Machine-learning estimates, not calculations

compound; case; theory; remark; result
bixbyite Y2O3; Be on the Y site paired with Fe on the Y site; ML-estimated HSE06; -; equilibrium binding energy at the conduction band's bottom -0.22 eV
wurtzite GaN; S replacing a N atom paired with a missing Ga atom; estimated HSE06; shallow levels aren't counted; ε(-1/-2) above the valence band maximum 1.89 eV